Estimates for ideal, clean interfaces

Within ML-estimated r2SCAN+rVV10, rhombohedral NiS(02-21) deposited on tetragonal CuAlTe₂(103) (remark: this method failed a lab check: work of separation) is found to have an interfacial work of separation of 1.1 J m⁻².